Values estimated by a neural network (not first-principles results).

crystal, method, remark, hole barrier from the first layer into the second [eV]
In₀.₂₅Ga₀.₇₅As₀.₃₁₂₅Sb₀.₆₈₇₅/MgTe₀.₁₂₅Se₀.₈₇₅ grown on GaSb(001), ML-HSE06+SOC, this method failed a lab check, 1.9
Ge/GaSb grown on GaAs(110), ML-HSE06+SOC, this method failed a lab check, -0.5
In0.5Al0.5As/In0.9375Ga0.0625P on Ge(110), ML-HSE06+SOC, this method failed a lab check, 0.2
In0.625Ga0.375Sb/GaAs0.75Sb0.25 on GaSb(110), ML-HSE06+SOC, this method failed a lab check, 0.4
AlAs0.125Sb0.875/MgTe on MgSe0.1875Te0.8125(110), ML-HSE06+SOC, this method failed a lab check, 1.3
Zn₀.₉₃₇₅Mg₀.₀₆₂₅O/In₀.₃₁₂₅Al₀.₁₈₇₅Ga₀.₅N grown on Cd₀.₁₂₅Zn₀.₈₇₅O(0001), ML-HSE06+SOC, this method failed a lab check, -0.1
In₀.₅Al₀.₁₈₇₅Ga₀.₃₁₂₅As/Al₀.₉₃₇₅In₀.₀₆₂₅As grown on InP(110), ML-HSE06+SOC, this method failed a lab check, 0.3
GaAs/In₀.₂₅Ga₀.₇₅As₀.₇₅P₀.₂₅ grown on GaAs(110), ML-HSE06+SOC, this method failed a lab check, 0.0
Al₀.₃₁₂₅In₀.₆₈₇₅P/In₀.₀₆₂₅Al₀.₁₈₇₅Ga₀.₇₅As₀.₈₇₅Sb₀.₁₂₅ grown on In₀.₃₇₅Al₀.₆₂₅As(001), ML-HSE06+SOC, this method failed a lab check, -0.7
Si0.96875Ge0.03125/Si0.71875Ge0.28125 on Ge0.9Sn0.1(001), ML-HSE06+SOC, this method failed a lab check, -0.1
Zn0.4375Cd0.5625Se/Cd0.375Mg0.625S0.3125Se0.6875 on GaSb(110), ML-HSE06+SOC, this method failed a lab check, 0.6
In₀.₃₁₂₅Al₀.₆₈₇₅As₀.₆₈₇₅P₀.₁₈₇₅Sb₀.₁₂₅/In₀.₅Al₀.₄₃₇₅Ga₀.₀₆₂₅As grown on In₀.₃₇₅Al₀.₆₂₅As(001), ML-HSE06+SOC, this method failed a lab check, 0.0
MgTe₀.₆₈₇₅S₀.₃₁₂₅/Mg₀.₉₃₇₅Zn₀.₀₆₂₅Te grown on CdTe(001), ML-HSE06+SOC, this method failed a lab check, 0.0
Ga₀.₅₆₂₅Al₀.₄₃₇₅N/In₀.₀₆₂₅Al₀.₆₈₇₅Ga₀.₂₅N grown on GaN(0001), ML-HSE06+SOC, this method failed a lab check, 0.1
Ga₀.₆₈₇₅In₀.₃₁₂₅P/GaP₀.₁₈₇₅As₀.₈₁₂₅ grown on GaAs(001), ML-HSE06+SOC, this method failed a lab check, -0.3
In0.4375Ga0.5625As/Al0.25Ga0.75P on InP(001), ML-HSE06+SOC, this method failed a lab check, 0.2
GaSb/In₀.₃₇₅Al₀.₆₂₅As₀.₈₇₅Sb₀.₁₂₅ grown on InAs(001), ML-HSE06+SOC, this method failed a lab check, 0.6
Ga₀.₅₆₂₅In₀.₄₃₇₅P/In₀.₃₇₅Ga₀.₆₂₅As₀.₃₇₅P₀.₆₂₅ grown on GaAs(001), ML-HSE06+SOC, this method failed a lab check, -0.2
Hg₀.₃₇₅Cd₀.₁₂₅Mg₀.₅Te/Mg₀.₆₈₇₅Zn₀.₃₁₂₅Te grown on CdTe(001), ML-HSE06+SOC, this method failed a lab check, 0.3
In₀.₁₂₅Al₀.₁₂₅Ga₀.₇₅As₀.₄₃₇₅Sb₀.₅₆₂₅/Si₀.₄₃₇₅Ge₀.₄₆₈₇₅Sn₀.₀₉₃₇₅ grown on Ge(110), ML-HSE06+SOC, this method failed a lab check, 0.3
Ga₀.₈₁₂₅Al₀.₁₈₇₅N/In₀.₃₁₂₅Al₀.₅₆₂₅Ga₀.₁₂₅N grown on AlN(0001), ML-HSE06+SOC, this method failed a lab check, -0.3
Ge0.875Sn0.125/Ge0.96875Sn0.03125 on GaAs0.375P0.625(110), ML-HSE06+SOC, this method failed a lab check, 0.2
AlN0.875Sb0.125/In0.5625Al0.4375As on Ge(110), ML-HSE06+SOC, this method failed a lab check, -1.1
Mg₀.₄₃₇₅Zn₀.₅₆₂₅Se/In₀.₃₁₂₅Al₀.₃₇₅Ga₀.₃₁₂₅As₀.₈₁₂₅P₀.₁₈₇₅ grown on GaAs(001), ML-HSE06+SOC, this method failed a lab check, -1.1